Estimated by a model fitted to DFT

| Formula | Space group | Case | Method | Result |
|---|---|---|---|---|
| m-HfO₂ | - | defect pair of a substitutional fluorine impurity at the oxygen site and an interstitial beryllium atom | ML-predicted HSE06 hybrid DFT | binding energy for neutral pair from neutral constituents (> 0 is attractive) 0.51 eV |
| MgO | Fm-3m | P on O's site next to Zr on Mg's site | estimated HSE06 hybrid DFT | binding energy for (P_O–Zr_Mg)⁺ formed from P_O⁻ + Zr_Mg²⁺ (> 0 is attractive) 1.74 eV |